Estimates from a network trained on simulations for materials that may not exist.

| Crystal | Symmetry | Method | Remark | Result |
|---|---|---|---|---|
| Cmc21 Gd3GaO6(110) on Fd-3m Si(111), fit 2 | - | ML-r²SCAN+rVV10 with HSE06 band edges | 4f levels left out | conduction offset (film less substrate) 1.1 eV |
| ZnSn2AsRh8 | P-4m2 | ML-r²SCAN | - | reflectance (650 nm) 62 % |